Estimated by a model fitted to DFT

With ML-r2SCAN+rVV10, we obtain for I4/m Hf5Te4(100) on P42/mnm RuO2(110) a work of separation of 2.66 J/m².

Calculations on Imm2 Cu2GeTe3(010) on Cmcm ScGe2(010) with ML-r2SCAN+rVV10 yield a work of separation of 1.18 J/m².

With ML-r2SCAN+rVV10, we obtain for SrIn<sub>2</sub>O<sub>4</sub> (101) (Pnma) on a ScAlN<sub>2</sub> (010) (Pmc2<sub>1</sub>) [wurtzite (10-10)] substrate a work of separation of 1.8 J/m².

With ML-r2SCAN+rVV10, we obtain for Ru (0001) (P6<sub>3</sub>/mmc) on a CaP (10-10) (P-62m) substrate (remark: this method failed a lab check: work of separation) a work of separation of 2.77 J/m².

Calculations on Pt3Sn(111) on HfN(001) (rock salt structure) with ML-r2SCAN+rVV10 (remark: this method has passed no lab check, and failed one on pairs that react) yield a work of separation of 3.41 J/m².

Calculations on P21/m TaSe3(10-1) on Fm-3m Cs2ZrCl6(111) with ML-r2SCAN+rVV10 (remark: this method failed a lab check: work of separation) yield a work of separation of 0.2 J/m².

With ML-r2SCAN+rVV10, we obtain for P4/mmm CuAu(101) on I4/mcm Hf2Si(001) a work of separation of 3.74 J/m².

With ML-r2SCAN+rVV10, we obtain for ZrN (100) (Fm-3m) on a TmMg (110) (Pm-3m) substrate a work of separation of 2.11 J/m².

With ML-r2SCAN+rVV10, we obtain for MoC (10-10) (P-6m2) on a CuAlO<sub>2</sub> (01-12) (R-3m) substrate (remark: this method failed a lab check: work of separation) a work of separation of 1.69 J/m².

With ML-r2SCAN+rVV10, we obtain for Au (110) (Fm-3m) on an Ag<sub>2</sub>BaSnS<sub>4</sub> (001) (I222) substrate (remark: this method failed a lab check: work of separation) a work of separation of 0.9 J/m².

Calculations on Na<sub>2</sub>PtO<sub>2</sub> (011) (Immm) on a ScTaO<sub>4</sub> (010) (P2/c) substrate with ML-r2SCAN+rVV10 yield a work of separation of 1.01 J/m².

With ML-r2SCAN+rVV10, we obtain for TiSi (001) (Pnma) on a Ti<sub>6</sub>Ge<sub>5</sub> (011) (Ibam) substrate a work of separation of 2.91 J/m².

With ML-r2SCAN+rVV10, we obtain for V<sub>3</sub>Sb (100) (Pm-3n) on a TaAs<sub>2</sub> (10-1) (C2/m) substrate a work of separation of 2.58 J/m².

With ML-r2SCAN+rVV10, we obtain for Co (100) (Fm-3m) on a Cr<sub>5</sub>B<sub>3</sub> (112) (I4/mcm) substrate a work of separation of 4.67 J/m².

With ML-r2SCAN+rVV10, we obtain for Ru (0001) (P6<sub>3</sub>/mmc) on a KZnF<sub>3</sub> (110) (Pm-3m) substrate (remark: this method failed a lab check: work of separation) a work of separation of 0.85 J/m².

With ML-r2SCAN+rVV10, we obtain for Ti<sub>5</sub>Si<sub>4</sub> (001) (P4<sub>1</sub>2<sub>1</sub>2) on a CoF<sub>2</sub> (110) (P4<sub>2</sub>/mnm) substrate (remark: this method failed a lab check: work of separation) a work of separation of 1.98 J/m².